Machine-learning estimates, not calculations

We ran ML-predicted r²SCAN+rVV10 on orthorhombic SrHfO3 (010) on top of cubic NaCl (100) and found that its W_sep is 1.2 J m⁻². When antifluorite Li2O (111) on top of rhombohedral Ba3As2O8 (01-15) is calculated with ML-predicted r²SCAN+rVV10, the W_sep is 0.6 J m⁻². We ran ML-predicted r²SCAN+rVV10 on OsO2 (101) with a Mg (0001) overlayer (remark: this method has passed no lab check, and failed one on pairs that react) and found that its W_sep is 2.8 J m⁻². We ran ML-predicted r²SCAN+rVV10 on L12 ScRh3 (111) on top of tetragonal MgF2 (101) (remark: this method failed a lab check: work of separation) and found that its W_sep is 1 J m⁻². We ran ML-predicted r²SCAN+rVV10 on P-6m2 MoP(10-11) on Pm-3m TmMg(110) and found that its W_sep is 3.4 J m⁻². We ran ML-predicted r²SCAN+rVV10 on Fm-3m PbSe(110) on I4/mmm CsAuCl3(112) and found that its W_sep is 0.3 J m⁻². We ran ML-predicted r²SCAN+rVV10 on cubic RhSi (111) on top of fluorite-type NiSi2 (111) and found that its W_sep is 3.6 J m⁻². When hexagonal Mo2GaC (10-12) on top of orthorhombic CaSO4 (001) is calculated with ML-predicted r²SCAN+rVV10 (remark: this method failed a lab check: work of separation), the W_sep is 0.6 J m⁻². We ran ML-predicted r²SCAN+rVV10 on fluorite-type NiSi2 (111) on top of α-Ta (100) and found that its W_sep is 4.2 J m⁻². When D8m V5Si3 (100) on top of rutile IrO2 (100) is calculated with ML-predicted r²SCAN+rVV10, the W_sep is 4.8 J m⁻². When rhombohedral HgIn (10-14) on top of C49 ZrSi2 (010) is calculated with ML-predicted r²SCAN+rVV10, the W_sep is 2 J m⁻². We ran ML-predicted r²SCAN+rVV10 on tetragonal ZnCN2 (110) on top of rhombohedral InF3 (0001) and found that its W_sep is 0.5 J m⁻². When fluorite-type PtIn2 (110) on top of monoclinic TaTe2 (20-1) is calculated with ML-predicted r²SCAN+rVV10, the W_sep is 0.8 J m⁻². We ran ML-predicted r²SCAN+rVV10 on NaCl-type HoS (100) on top of cubic BaF2 (111) (remark: this method failed a lab check: work of separation) and found that its W_sep is 0.8 J m⁻². When C2/m TaAs2(20-1) on Fm-3m NbN(100) is calculated with ML-predicted r²SCAN+rVV10, the W_sep is 1.6 J m⁻². When β-Ba2TiO4 (10-1) on top of tetragonal Zr3GeO8 (001) is calculated with ML-predicted r²SCAN+rVV10, the W_sep is 1.5 J m⁻². When orthorhombic MgSiN2 (010) on top of orthorhombic LaAsTe (001) is calculated with ML-predicted r²SCAN+rVV10, the W_sep is 0.9 J m⁻². We ran ML-predicted r²SCAN+rVV10 on Fm-3m CoSi2(111) on Fm-3m Pt(111) and found that its W_sep is 4.3 J m⁻². When L10 NbIr (110) on top of orthorhombic Rb2P3 (111) is calculated with ML-predicted r²SCAN+rVV10 (remark: this method failed a lab check: work of separation), the W_sep is 1.9 J m⁻². When hexagonal YGa2 (10-11) on top of orthorhombic Nb2C (100) is calculated with ML-predicted r²SCAN+rVV10, the W_sep is 2.8 J m⁻². We ran ML-predicted r²SCAN+rVV10 on cubic BaSnO3 (110) on top of pyrochlore Gd2Ti2O7 (110) and found that its W_sep is 1.6 J m⁻². When Pm-3m MgPd(110) on Pn-3m Cu2O(110) is calculated with ML-predicted r²SCAN+rVV10 (remark: this method failed a lab check: work of separation), the W_sep is 2.3 J m⁻². We ran ML-predicted r²SCAN+rVV10 on hexagonal Nb2GaC (0001) on top of rhombohedral InSe (0001) (remark: this method failed a lab check: work of separation) and found that its W_sep is 2.2 J m⁻². When I4/mmm ZrH2(101) on Fm-3m Fe3Al(110) is calculated with ML-predicted r²SCAN+rVV10, the W_sep is 2.9 J m⁻². We ran ML-predicted r²SCAN+rVV10 on Cmcm ScSi(001) on Fd-3m LuRh2(111) and found that its W_sep is 3.9 J m⁻². We ran ML-predicted r²SCAN+rVV10 on hexagonal Ho (10-11) on top of hexagonal WB2 (0001) and found that its W_sep is 3.9 J m⁻². We ran ML-predicted r²SCAN+rVV10 on cubic CsPbCl3 (110) on top of cubic NaCl (110) and found that its W_sep is 0.3 J m⁻². We ran ML-predicted r²SCAN+rVV10 on P213 RuSi(100) on P213 RuGe(100) and found that its W_sep is 4.6 J m⁻². We ran ML-predicted r²SCAN+rVV10 on monoclinic Nb2O5 (100) on top of monoclinic Ca3V2O8 (100) and found that its W_sep is 1 J m⁻². When Fe(110) on NbO(110) (niobium monoxide structure) is calculated with ML-predicted r²SCAN+rVV10 (remark: this method has passed no lab check, and failed one on pairs that react), the W_sep is 3.5 J m⁻². When hexagonal AuSn (0001) on top of tetragonal FePt (001) is calculated with ML-predicted r²SCAN+rVV10, the W_sep is 3.4 J m⁻². When tetragonal SnO2 (101) on top of rhombohedral CaPdF6 (11-20) is calculated with ML-predicted r²SCAN+rVV10, the W_sep is 1.3 J m⁻².